Machine-learning estimates, not calculations

At the ML-estimated r²SCAN+rVV10 level, P3_221 SiO2(01-11) grown on P4_2/mnm SnO2(101) shows a work of separation per unit area of 1.71 J/m^2. According to ML-estimated r²SCAN+rVV10, Pm-3m MgPd(100) grown on Pm-3m PrMg(110) has a work of separation per unit area of 2.81 J/m^2. According to ML-estimated r²SCAN+rVV10, Pnma ZrGe(010) grown on I4_1/amd WB(112) has a work of separation per unit area of 3.19 J/m^2. At the ML-estimated r²SCAN+rVV10 level, I-42m Cu2HgGeS4(110) grown on P2_1/c As2Se3(010) shows a work of separation per unit area of 0.38 J/m^2. At the ML-estimated r²SCAN+rVV10 level, Hf(0001) deposited on CeO2(110) (remark: this method failed a lab check: a work of adhesion's change between two substrates) shows an interface separation energy of 3.29 J/m^2. According to ML-estimated r²SCAN+rVV10, R-3m RbNdS2(10-14) grown on I-4 InPS4(100) has a work of separation per unit area of 0.36 J/m^2. At the ML-estimated r²SCAN+rVV10 level, P6422 TaSi2(0001) on Fm-3m CoSi2(111) shows a work of separation per unit area of 3.22 J/m^2. At the ML-estimated r²SCAN+rVV10 level, I4_1/amd YSi2(001) grown on Pm-3m RbGeI3(110) (remark: this method failed a lab check: work of separation) shows a work of separation per unit area of 0.31 J/m^2. According to ML-estimated r²SCAN+rVV10, Pm-3m RuAl(100) grown on Pnma Cr3C2(001) has a work of separation per unit area of 5.42 J/m^2. At the ML-estimated r²SCAN+rVV10 level, C2/m MgV2O6(10-1) grown on F-43m GaP(110) shows a work of separation per unit area of 0.36 J/m^2. At the ML-estimated r²SCAN+rVV10 level, Im-3m Fe(110) grown on P-31m CdAs2O6(10-11) (remark: this method failed a lab check: work of separation) shows a work of separation per unit area of 2.68 J/m^2. According to ML-estimated r²SCAN+rVV10, Pm-3m TiIr3(110) on P-31m Ta2N(10-10) has a work of separation per unit area of 4.92 J/m^2. At the ML-estimated r²SCAN+rVV10 level, P4/mmm Sr2Nb5O9(001) grown on I4_1md NbAs(001) shows a work of separation per unit area of 2.47 J/m^2. At the ML-estimated r²SCAN+rVV10 level, Pna21 MgGeN2(010) on P-4m2 AlGaAs2(100) [zincblende (110)] shows a work of separation per unit area of 1.2 J/m^2. According to ML-estimated r²SCAN+rVV10, Fm-3m ThO2(111) grown on Cmcm DyCl3(021) has a work of separation per unit area of 0.5 J/m^2. According to ML-estimated r²SCAN+rVV10, Pnma Pd3B(001) on P42/mnm Ti2N(110) has a work of separation per unit area of 4.1 J/m^2.